Estimates from a network trained on simulations for materials that may not exist (not first-principles results).

With ML-r2SCAN with HSE06 band edges, we obtain for a Zn_Ge center in Cu₄GeP₁₀ (space group R3m, #160) (under the most favorable growth conditions for the defect) (remark: further charges may be stable) a defect formation energy E^f for a mid-gap Fermi level of 0.74 eV. Calculations on Na₂SiB₁₃C₄ (space group P-1, #2) with ML-r2SCAN meta-GGA yield an estimated bandgap of 0.67 eV. With ML-HSE06 hybrid DFT, we obtain for Al₂YLa₃O₉ (space group P-3m1, #164) a high-frequency dielectric constant ε∞ of 4.23. With ML-r2SCAN meta-GGA, we obtain for Zn₃As₂O₈(100) (space group P-1, #2) (from the bulk band edges) an ionization potential (IP) of 7.66 eV. With ML-r2SCAN meta-GGA, we obtain for Mn₂Ti₅ScC₂N₄ (space group P-31m, #162) a plasma energy ħω_p of 2.50 eV. Calculations on AgRhYCa(103) (space group P4mm, #99) with ML-r2SCAN meta-GGA yield a surface energy per unit area of 0.94 J m⁻². With ML-HSE06 on a learned potential's paths, we obtain for Fe diffusion via vacancies in FeCaSiO₅ (space group C2/c, #15) (ion charge: 2, path: the easiest) an activation barrier for hopping of 1.52 eV. With ML-r2SCAN meta-GGA, we obtain for Os₂In₂TaHf (space group C2, #5) a bulk modulus B of 175 GPa. Calculations on the (110) surface of SnGe2Si (space group I-42d) (from the bulk band edges) with ML-r2SCAN meta-GGA yield an ionization potential (IP) of 4.76 eV. With ML-r2SCAN+U+rVV10, we obtain for CdMn5Cl12 (space group C2/m) an electron band mass of 1.76 m₀. With ML-r2SCAN+rVV10, we obtain for Zr₅As₂Te₄ in bilayer form (remark: this method failed a lab check) an interfacial work of separation of 0.382 J m⁻². With ML-r2SCAN meta-GGA, we obtain for Pb₅Tl₇ (space group Pmm2, #25) a plasma energy ħω_p of 4.82 eV. Calculations on Cu₅Co₂VNa₂F₂₃(2-10) (space group P1, #1) (from the bulk band edges) with ML-r2SCAN+U yield an ionization potential (IP) of 8.36 eV. With ML-r2SCAN, quasi-harmonic to first order, we obtain for AlZnPtIr (space group P4mm, #99) a r²SCAN orientation-averaged coefficient of linear thermal expansion at 300 K of 9.6 ppm/K. With ML-r2SCAN+rVV10, we obtain for Si₂SnRuO₁₀ (space group Pmmm, #47) an estimated bandgap of 0.29 eV. Calculations on Ni₈MgSc₃ (space group R3m, #160) with ML-r2SCAN meta-GGA yield a bulk modulus B of 153 GPa.